{"formula": "Ti₅WC₅", "sg": "No. 12", "xc": "ML-GGA-PBEsol", "modulus of elasticity in shear [GPa]": 176}
{"formula": "OAuTe₄", "sg": "No. 10", "xc": "ML-r2SCAN+rVV10", "modulus of elasticity in shear [GPa]": 17.4}
{"formula": "Sm₁₂Mg₃U₂Bi₂S₁₅", "sg": "No. 38", "xc": "ML-r2SCAN+rVV10", "modulus of elasticity in shear [GPa]": 44.7}
{"formula": "Sr₅Al₅Ag₁₂Ge₁₀Pt₈", "sg": "No. 123", "xc": "ML-r2SCAN meta-GGA", "modulus of elasticity in shear [GPa]": 36.3}